Predictions of a model fitted to DFT for known or invented materials (not calculations).

[ML-HSE06, on the structure from r2SCAN+rVV10] gadolinium niobate in C2/c: ε_∞ (HSE06) = 4.39
[ML-r2SCAN and r2SCAN+rVV10] Zn₂Sn₂GeSe₄S₂ in I222: ε_∞ = 9.2
[ML-HSE06, on the structure from r2SCANh] Tb₃AuO₆ in P1̄: ε_∞ (HSE06) = 4.34
[ML-HSE06] Ba₄PdTi₂O₁₀ in Cmce: ε_∞ = 4.42